Formula  Space group  Case  Theory  Remark  Result
GaTmO3(100)  No. 12  from the bulk band edges  ML-HSE06  4f levels left out  VBM depth below vacuum 7.6 eV
Hf3Sr electrode on a-ZrO2, interfacial oxygen 4.5 nm⁻²  -  -  ML-r²SCAN  a learned potential made the glass  ideal work of separation with unrelaxed surfaces 3.6 J/m²
melt-quenched amorphous Mn-B-Co-Mo (31 at.% B, 11 at.% Co and 7 at.% Mo, balance Mn)  -  -  ML-r²SCAN  a learned potential made the glass; the modulus is about 15% above a fully relaxed glass's  elastic modulus 182 GPa
CaYSi4N7  P63mc  -  ML-HSE06  -  estimated bandgap energy 4.2 eV
AgRhSiO6  No. 139  -  ML-r²SCAN  without LO-TO splitting  top zone-centre optical mode 824 cm-1
Na6Hf2BeHg3(120)  No. 10  -  ML-r2SCAN+rVV10  -  surface formation energy 0.5 J/m²
amorphous Nb84Bi16 oxide  -  -  ML-r2SCAN+rVV10  a learned potential made the glass  material density 4.9 g/cm3
CaSe(100) [Fm-3m]/LuNbO4(010) [C2/c] heterojunction  -  -  ML-r2SCAN+rVV10 with HSE06 band edges  -  valence band offset E_v(CaSe) − E_v(LuNbO4) 3.4 eV